Estimates for ideal, clean interfaces

Crystal, Method, Remark, Ideal work of separation [J m-2]
film of cubic LaRh2(100) on cubic titanium nitride (100), estimated r2SCAN+rVV10, -, 2.07
film of cubic zirconium dodecaboride (111) on orthorhombic BaPd(010), estimated r2SCAN+rVV10, -, 2.09
film of hexagonal LaGa2(10-11) on hexagonal lanthanum(0001), estimated r2SCAN+rVV10, -, 1.95
film of hexagonal ZrNi3(10-10) on cubic Sr3BiN(100), estimated r2SCAN+rVV10, this method failed a lab check: work of separation, 1.82
film of cubic Co2MnGe(110) on rhombohedral nickel(II) sulfide (11-20), estimated r2SCAN+rVV10, -, 2.35
film of orthorhombic Y3Ge5(010) on rhombohedral Bi2Te2Se(0001), estimated r2SCAN+rVV10, this method failed a lab check: work of separation, 0.6
nickel(111)/Si-ended ruthenium monosilicide (111) interface, estimated r2SCAN+rVV10, "this method has passed no lab check, and failed one on pairs that react", 4.02
film of hexagonal aluminum nitride (0001)A on tin selenide (100) (Pnma), estimated r2SCAN+rVV10, -, 1.6
film of orthorhombic Zr2Se(110) on orthorhombic scandium monogermanide (010), estimated r2SCAN+rVV10, -, 2.4
film of orthorhombic ruthenium diarsenide (001) on silicon carbide (111)A (F-43m), estimated r2SCAN+rVV10, -, 3.35
film of cubic iridium(100) on hexagonal yttrium diboride (10-11), estimated r2SCAN+rVV10, -, 4.45
lead(111)/lanthanum scandate (001) interface, estimated r2SCAN+rVV10, this method failed a lab check: a work of adhesion's change between two substrates, 0.59